Q: What does ML-DFT (r2SCAN) give for a crystalline WYC2/a-ZrO2 gate stack (remark: a learned potential made the glass; this method failed a lab check)?
A: The gate electrode EWF is 3.80 eV.

Task: estimate the ML-DFT (r2SCAN) result for a NbSc/a-SiO2 gate stack (remark: a learned potential made the glass).
Answer: unrelaxed interfacial separation energy per unit area 3.53 J/m^2

Q: What does ML-r2SCAN+rVV10 give for the PdBi2–PdS2 monolayer interface?
A: The unrelaxed separation energy per unit area is 0.39 J/m^2.

Q: What does ML-DFT (r2SCAN) give for 56.8SiO2–24.5Ga2O3–14.2TeO2–4.5La2O3 glass (mol%) (remark: a learned potential made the glass)?
A: The static dielectric constant is 8.2.